These calculated values have been blurred a little, so none is exact.

We report the approximate HSE06 hybrid DFT binding energy (positive if they attract) (Fermi level at mid-gap) for the Ge(La)-Al(La) complex in A-type lanthanum(III) oxide as about -0.3 eV.
Entry for the Y(Hf)-C(O) complex in ordered Hf0.5Zr0.5O2 (Pc, atomically ordered alloy): approximate PBE0 binding energy (positive if they attract) (C_O(0) + Y_Hf(-1) → C_O–Y_Hf(-1)) = about 0.07 eV.
Next is the H(i)-Al(Zn) complex in zinc telluride (F-43m), where approximate HSE06 hybrid DFT puts the binding energy (positive if they attract) (Al_Zn(+1) + H_i(-1) → Al_Zn–H_i(0)) at about 1.23 eV.
The binding energy (positive if they attract) (Zr_Ga(+1) + v_Ga(0) → Zr_Ga–v_Ga(+1)) that approximate PBE0 assigns to the V(Ga)-Zr(Ga) complex in beta-gallia (C2/m) (remark: the host may rearrange around Zr_Ga–v_Ga(+1); Zr_Ga–v_Ga can rearrange into a lower defect; v_Ga can rearrange into a lower defect) is 0.59 eV.
Approximate HSE06 hybrid DFT binding energy (positive if they attract) (Ga_Al(0) + N_O(+3) → Ga_Al–N_O(+3)) for the N(O)-Ga(Al) complex in theta-aluminium oxide: about -0.15 eV.
In the approximate HSE06 hybrid DFT description of N on C's site next to N on C's site in 3C-SiC (F-43m), the binding energy (positive if they attract) (N_C(+1) + N_C(+1) → N_C–N_C(+2)) is about -0.7 eV.
When Sn on Si's site next to interstitial Cu in alpha-quartz SiO2 (P3221) is treated with approximate HSE06 hybrid DFT, the binding energy (positive if they attract) (Sn_Si(0) + Cu_i(+2) → Sn_Si–Cu_i(+2)) is 0.6 eV.
Applied to As on N's site next to interstitial Be in wurtzite GaN (P63mc), approximate HSE06 hybrid DFT gives the binding energy (positive if they attract) (As_N(0) + Be_i(+2) → As_N–Be_i(+2)) as 0.01 eV.
The approximate HSE06 hybrid DFT binding energy (positive if they attract) (Fermi level at mid-gap) for the Mg(B)-Al(B) complex in h-boron nitride (P63/mmc) (remark: Al_B–Mg_B(-1) is lower with its parts further apart) is about 0.79 eV.
Based on approximate r2SCAN meta-GGA, the binding energy (positive if they attract) (Ag_Zn(0) + S_O(0) → Ag_Zn–S_O(0)) for the S(O)-Ag(Zn) complex in wurtzite zinc(II) oxide (P63mc) is estimated at 0.35 eV.
Note on the V(O)-V(O) complex in ordered Hf0.5Zr0.5O2 (Pc, atomically ordered alloy): binding energy (positive if they attract) (v_O(+1) + v_O(+1) → v_O–v_O(+2)) with approximate PBE0 is 0.5 eV.
Property: binding energy (positive if they attract) (Si_Hf(-1) + Si_Hf(-1) → Si_Hf–Si_Hf(-2)); system: Si on Hf's site next to Si on Hf's site in HfSiO4 (I41/amd); approximate PBE0 value: 3.2 eV.
For the Ti(Ga)-Ca(Ga) complex in β-gallia (C2/m), the binding energy (positive if they attract) (Ca_Ga(0) + Ti_Ga(+1) → Ca_Ga–Ti_Ga(+1)) at the approximate HSE06 hybrid DFT level of theory is 0.54 eV.
Turning to the Si(Zr)-N(O) complex in baddeleyite (zirconium oxide) (remark: the host may rearrange around N_O–Si_Zr(+7); N_O–Si_Zr(+7) may not be converged), the approximate HSE06 hybrid DFT binding energy (positive if they attract) (Fermi level at the host's own trapped hole's level) amounts to about 2.55 eV.
Evaluating the binding energy (positive if they attract) (Al_Ga(0) + v_Ga(-2) → Al_Ga–v_Ga(-2)) for the V(Ga)-Al(Ga) complex in monoclinic gallia (remark: the host may rearrange around Al_Ga–v_Ga(-2); Al_Ga–v_Ga can rearrange into a lower defect; the host may rearrange around v_Ga(-2); v_Ga can rearrange into a lower defect) with approximate HSE06 hybrid DFT gives about 0.3 eV.
In the approximate HSE06 hybrid DFT description of interstitial O next to interstitial O in zinc-blende SiGe (F-43m, an ordered alloy), the binding energy (positive if they attract) (O_i(0) + O_i(0) → O_i–O_i(0)) is 0.38 eV.
